Calculated results with some random noise added

wurtzite gallium(III) nitride, lithium dopant on a gallium site neighboring a nitrogen monovacancy / approximate HSE06 / pair binding energy (positive if bound) for Li_Ga^{×} + V_N^{•} ⇌ (Li_Ga–V_N)^{•}: 2.77 eV
m-hafnium dioxide, nitrogen dopant on an oxygen site neighboring a silicon dopant on a hafnium site / approximate HSE06 (remark: N_O–Si_Hf(+5) can rearrange into a lower defect) / pair binding energy (positive if bound) for N_O^{••••} + Si_Hf^{•} ⇌ (N_O–Si_Hf)^{•••••}: 2.34 eV
wurtzite aluminium nitride, scandium dopant on an aluminum site neighboring a zirconium dopant on an aluminum site / approximate HSE06 / pair binding energy (positive if bound) for p-type limit, EF = Ev: 0.33 eV
4H-SiC (P63mc), Mg on Si's site next to Sc on Si's site / approximate HSE06 / pair binding energy (positive if bound) for p-type limit, EF = Ev: 0.41 eV
β-gallia (C2/m, monoclinic), beryllium dopant on a gallium site neighboring a calcium dopant on a gallium site / approximate HSE06 / pair binding energy (positive if bound) for Be_Ga^{×} + Ca_Ga′ ⇌ (Be_Ga–Ca_Ga)′: 0.03 eV
hafnium zirconate (Pc, monoclinic), scandium dopant on a hafnium site neighboring a titanium dopant on a hafnium site, modeled as an ordered alloy / approximate HSE06 / pair binding energy (positive if bound) for Sc_Hf′ + Ti_Hf^{×} ⇌ (Sc_Hf–Ti_Hf)′: 0.13 eV